Estimates, from a fitted model

Columns: ML-estimated Debye temperature [kelvin]; ML-estimated room-temperature thermal conductivity [W/m·K]; ML-estimated volume per atom [Å³]; ML-estimated melting point [kelvins]
Nb0.9K0.1RuYb = 214, 12.6, 19.81, 1489
Al8Fe4Ce intermetallic [I4/mmm] = 481, 9.4, 15.05, 1532
Hf0.94Zr0.06N0.97O0.01 = 440, 48.5, 11.56, 3502
Ca3Pr(TaN)3 = 308, 7.5, 18.13, 1984
In0.7Ga0.3CuTe2 (indium gallium copper telluride) [I-42d] = 203, 3.34, 28.7, 1041
AlSiSe3 = 229, 2.49, 23.2, 1067
YSbPt0.85Rh0.15 = 280, 1.74, 22.9, 1850
Pd3Sn2 intermetallic = 236, 16.0, 17.54, 1271
CeRuAs (cerium ruthenium arsenide) = 260, 2.74, 20.1, 1809
CrSnS3 (chromium tin sulfide) = 272, 1.53, 20.1, 1199
B8Ir7Sr2 = 360, 11.2, 12.85, 2088
I9Sr5 = 139, 0.94, 40.9, 945
GeNiSi = 365, 35.8, 14.13, 1125
Nb3Ni intermetallic = 360, 11.0, 16.29, 1807
Cr5P0.23In2.77 = 344, 3.47, 15.72, 1378
La7Mn6Ge2Ir5 = 192, 1.43, 21.3, 1450